Machine-learned estimates follow: all values approximate what the named method would give, and none is a calculation or measurement. Some random noise has been added.

Note that the ML-estimated r2SCAN+rVV10 relaxed separation work for the Ru(0001)/TaB(111) (CrB structure) stack with S at a dose of 1.1e15 cm^-2 between the layers (remark: this method has passed no lab check, and failed one on pairs that react) is 2.1 J m⁻².
Density functional theory with ML-estimated r2SCAN+rVV10 puts the work of adhesion (energy per area to part the interface into relaxed surfaces, leaving the impurity where the energy is lower) for an overlayer of La(111) on VB(101) (CrB structure) with 3.9e14 Cl atoms per square centimetre at the buried interface (remark: this method has passed no lab check, and failed one on pairs that react) at about 2.24 J m⁻².
The value we adopt for the ML-estimated r2SCAN+rVV10 interfacial work of separation of HfO₂(101) (tetragonal zirconia structure) covered first with an amount of H equivalent to 1/3 ML and then with Cr(110) (remark: this method failed a lab check: a work of adhesion's change between two substrates) is 1.60 J m⁻².
The film-substrate work of separation (including relaxation, with the impurity remaining on the surface where it is more stable) obtained with ML-estimated DFT (r2SCAN) for W(110) on Ti₅Si₃(101̄0) (Mn5Si3 structure) with 0.41 ML of S between them (remark: not checked against measurements) is 1.39 J m⁻².
Turning to a layer of Rh(001) on a substrate of B-terminated NbB₂(0001) (aluminium diboride structure) with 7.7 atoms/nm² of B sandwiched between them (remark: this method has passed no lab check, and failed one on pairs that react), the ML-estimated r2SCAN+rVV10 relaxed work of separation amounts to 2.99 J m⁻².
For an interface holding 3.3e14 atoms/cm² of N between Cu(111) and Zr-terminated ZrB₂(0001) (aluminium diboride structure) (remark: not checked against measurements), ML-estimated DFT (r2SCAN) gives the work of separation as about 2.66 J m⁻².
